Estimates, from a fitted model

# ML-estimated fundamental gap [electron-volts]; ML-estimated T_m [kelvin]
Ca3P4 (space group Fdd2, #43): 1.45 1461
Y3MnGaS7 (space group P6_3, #173): 2.22 1538
TiBi4Te2Au2O13: 2.66 1093
AlInSb2: 1.09 953
Cs5Hg2I4F5: 3.10 690
CuGaS0.8Se1.2: 1.97 1332
K3GeTe3As4: 1.08 880
SrZnGeSe4: 2.45 1202
Rb0.2K1.8Se: 2.15 1085
Ba2Mn3Sb1.96P0.04O2 (space group I4/mmm, #139): 0.77 1502
Si3PbS7: 2.84 1125
ZnS0.04Se0.96: 2.66 1713
CsFeP: 0.61 1158
SrGa2P2O7: 5.53 1427
K0.0357Ag0.8563Al5.503Se7.605: 2.84 1347
Mg10SiN8: 3.51 1932
AuSCl7: 2.78 283
NaRb2I3: 5.43 803
K4(GeSe5)3: 1.98 754
Sr3FeRhO6: 1.51 1746
Na1.9Ag0.1O: 2.76 1103
K6Mn2Si4Se3O10: 3.78 1238
Sb1.25Te3As0.75: 0.39 777
CaSe0.5S0.5: 4.13 2397
La0.2NSm0.8: 1.27 2424
Y0.796Sc0.0398In0.1592Eu0.005PO4: 6.32 1787
GdNdO3: 5.33 2445
K2InAgBr6: 2.59 723
GaBiAs2Se6: 1.24 820
CuHg3(OCl2)2: 2.13 745
Bi4ClI2.88Br0.12O4: 1.80 929
Ba2.67La0.33Sn0.88Sb2.12Se8: 1.03 1153